| compound | theory | remark | result |
|---|---|---|---|
| SrGe0.75Ti0.25O3/BaSn0.5Zr0.5O3 heterojunction, pseudomorphic on KNbO3(001) | an ML model of a dielectric-dependent hybrid + SOC | this method failed a lab check | conduction band step from SrTi0.25Ge0.75O3 to BaZr0.5Sn0.5O3 2.35 eV |
| SrSnO3/SrZr0.5Sn0.5O3 on LaInO3(001) | an ML model of a dielectric-dependent hybrid + SOC | this method failed a lab check | conduction band step from SrSnO3 to SrZr0.5Sn0.5O3 2.61 eV |